According to ML-r²SCAN shifted to the HSE06 gap, GeTi2O6 (Cm) has an onset of direct absorption at 10 per μm of 4.97 eV.